Learned estimates of DFT results (not first-principles results).

According to ML-r2SCAN+rVV10, amorphous Sc-doped CaO (13 cation % Sc) (remark: a learned potential made the glass) has a modulus of elasticity of 74 GPa.
According to ML-r2SCAN+rVV10, amorphous hafnium-lanthanum-nitrogen-hydrogen (65 at.% Hf, 20 at.% La, 6 at.% N and 9 at.% H, density 2.221 g/cm³) (remark: a learned potential made the glass) has a modulus of elasticity of 70 GPa.
At the ML-r2SCAN+rVV10 level, a-IGTO (In:Sn:Ga = 80:11:9) (remark: a learned potential made the glass) shows a modulus of elasticity of 112 GPa.
At the ML-r2SCAN+rVV10 level, a-SiN1.174 (density 2.659 g/cm³) (remark: a learned potential made the glass) shows a modulus of elasticity of 227 GPa.
According to ML-r2SCAN+rVV10, a-IGTO (In:Sn:Ga = 54:28:18) (remark: a learned potential made the glass) has a modulus of elasticity of 115 GPa.
According to ML-r2SCAN+rVV10, amorphous Al-doped SiO2 (4 cation % Al) (remark: a learned potential made the glass) has a modulus of elasticity of 69 GPa.
According to ML-r2SCAN+rVV10, a-W-La-Ge-O (cation ratio W:La:Ge = 50:44:6) (remark: a learned potential made the glass) has a modulus of elasticity of 51 GPa.
According to ML-r2SCAN+rVV10, amorphous antimony-selenium-sulfur (46 at.% Sb, 10 at.% Se and 44 at.% S) (remark: a learned potential made the glass) has a modulus of elasticity of 20 GPa.
At the ML-r²SCAN level, cobalt-tantalum-iron-niobium metallic glass (62 at.% Co, 19 at.% Ta, 10 at.% Fe and 9 at.% Nb) (remark: a learned potential made the glass; the modulus is about 15% above a fully relaxed glass's) shows a modulus of elasticity of 162 GPa.
At the ML-r2SCAN+rVV10 level, a-Si-Te-Nb-O (cation ratio Si:Te:Nb = 43:30:27) (remark: a learned potential made the glass) shows a modulus of elasticity of 57 GPa.
According to ML-r2SCAN+rVV10, amorphous arsenic-antimony-tellurium (52 at.% As, 8 at.% Sb and 40 at.% Te) (remark: a learned potential made the glass) has a modulus of elasticity of 22 GPa.
According to ML-r2SCAN+rVV10, a-Al40.4Zr3.5O33.1N23 (remark: a learned potential made the glass) has a modulus of elasticity of 187 GPa.
According to ML-r²SCAN, iron-chromium-silicon metallic glass (74 at.% Fe, 10 at.% Cr and 16 at.% Si) (remark: a learned potential made the glass; the modulus is about 15% above a fully relaxed glass's) has a modulus of elasticity of 150 GPa.
At the ML-r2SCAN+rVV10 level, a-Ba-Te-O (cation ratio Ba:Te = 58:42) (remark: a learned potential made the glass) shows a modulus of elasticity of 32 GPa.
At the ML-r2SCAN+rVV10 level, a-Sr39.2Al9.2O49.1N2.6 (remark: a learned potential made the glass) shows a modulus of elasticity of 61 GPa.
At the ML-r2SCAN+rVV10 level, amorphous La73Se18Al9 oxide (remark: a learned potential made the glass) shows a modulus of elasticity of 74 GPa.
At the ML-r2SCAN+rVV10 level, amorphous silicon-arsenic-selenium (41 at.% Si, 21 at.% As and 38 at.% Se) (remark: a learned potential made the glass) shows a modulus of elasticity of 30 GPa.
At the ML-r2SCAN+rVV10 level, amorphous gallium-tellurium-selenium (48 at.% Ga, 7 at.% Te and 45 at.% Se) (remark: a learned potential made the glass) shows a modulus of elasticity of 45 GPa.
At the ML-r²SCAN level, amorphous B25Ti25Ta40W10 (remark: a learned potential made the glass; the modulus is about 15% above a fully relaxed glass's) shows a modulus of elasticity of 181 GPa.
At the ML-r2SCAN+rVV10 level, a-Y17.1Si14.6Al11.1O28.6N28.6 (remark: a learned potential made the glass) shows a modulus of elasticity of 139 GPa.
At the ML-r2SCAN+rVV10 level, amorphous Sn69As17Zn14 oxide (remark: a learned potential made the glass) shows a modulus of elasticity of 111 GPa.
At the ML-r2SCAN+rVV10 level, a-Zr-Y-W-Ti-O (cation ratio Zr:Y:W:Ti = 57:17:15:11) (remark: a learned potential made the glass) shows a modulus of elasticity of 113 GPa.
At the ML-r2SCAN+rVV10 level, amorphous indium-germanium-arsenic-selenium (9 at.% In, 25 at.% Ge, 26 at.% As and 40 at.% Se) (remark: a learned potential made the glass) shows a modulus of elasticity of 30 GPa.
At the ML-r2SCAN+rVV10 level, a-Hf-Si-Ta-Zr-O (cation ratio Hf:Si:Ta:Zr = 55:23:12:10) (remark: a learned potential made the glass) shows a modulus of elasticity of 115 GPa.
At the ML-r2SCAN+rVV10 level, amorphous Hf42Ni31Nb27 oxide (remark: a learned potential made the glass) shows a modulus of elasticity of 116 GPa.
According to ML-r2SCAN+rVV10, amorphous Mg/Al-doped GeO2 (10 cation % Mg and 6 cation % Al) (remark: a learned potential made the glass) has a modulus of elasticity of 56 GPa.
At the ML-r2SCAN+rVV10 level, amorphous germanium-arsenic-tellurium-sulfur (58 at.% Ge, 9 at.% As, 10 at.% Te and 23 at.% S) (remark: a learned potential made the glass) shows a modulus of elasticity of 46 GPa.
According to ML-r2SCAN+rVV10, a-W-Sn-Zr-O (cation ratio W:Sn:Zr = 35:33:32) (remark: a learned potential made the glass) has a modulus of elasticity of 82 GPa.
According to ML-r2SCAN+rVV10, a-Zr-Bi-Ta-Nb-O (cation ratio Zr:Bi:Ta:Nb = 60:21:11:8) (remark: a learned potential made the glass) has a modulus of elasticity of 105 GPa.
At the ML-r2SCAN+rVV10 level, amorphous Zr/Al-doped SiO2 (7 cation % Zr and 4 cation % Al) (remark: a learned potential made the glass) shows a modulus of elasticity of 67 GPa.
At the ML-r2SCAN+rVV10 level, a-Ta-Zr-Ba-O (cation ratio Ta:Zr:Ba = 55:34:11) (remark: a learned potential made the glass) shows a modulus of elasticity of 95 GPa.
According to ML-r2SCAN+rVV10, a-(Al0.66Bi0.34)2O3 (remark: a learned potential made the glass) has a modulus of elasticity of 94 GPa.